Estimates for ideal, clean interfaces

1. Sc(0001) on ZrO2(−111) (baddeleyite structure): ML-estimated r2SCAN+rVV10 (remark: this method failed a lab check: a work of adhesion's change between two substrates) work of separation 2.32 J/m²
2. Pm-3m YPt3(100) on I4/mmm HfH2(101): ML-estimated r2SCAN+rVV10 work of separation 4.13 J/m²
3. Im-3m Cs(111) on Pm-3m AuZn(111): ML-estimated r2SCAN+rVV10 work of separation 1.08 J/m²
4. tetragonal Hf3Si2(100)/L10 MnPt(110): ML-estimated r2SCAN+rVV10 work of separation 3.78 J/m²
5. Au(111) in contact with Na2O(110): ML-estimated r2SCAN+rVV10 (remark: this method failed a lab check: a work of adhesion's change between two substrates) work of separation 0.91 J/m²
6. NaCl-type ThGe(100)/cubic InP(100): ML-estimated r2SCAN+rVV10 (remark: this method failed a lab check: work of separation) work of separation 1.64 J/m²
7. Ba(110) in contact with Sn-terminated CaSnO3(010): ML-estimated r2SCAN+rVV10 (remark: this method failed a lab check: a work of adhesion's change between two substrates) work of separation 3.11 J/m²
8. hexagonal ZrNi3(10-10)/orthorhombic NiSi(001): ML-estimated r2SCAN+rVV10 work of separation 4.04 J/m²
9. I4/mmm In(101) on Fm-3m ScSe(100): ML-estimated r2SCAN+rVV10 work of separation 0.87 J/m²